BaSnO3(100)/Sb2Se3(100) heterointerface, fit 2 by ML-r²SCAN+rVV10 with HSE06 band edges -> conduction band discontinuity ΔEc (positive if higher in the film) -0.43 eV